Properties predicted by machine learning (not simulated directly)

formula  symmetry  case  functional  result
Ag  Fm3̄m  Mn at infinite dilution  ML-r2SCAN  solution energy E_sol (elemental solute reference) 0.2 eV
ordered Hf₀.₅Ti₂.₅In  I4/mmm  -  ML-r2SCAN  bulk modulus B0 104 GPa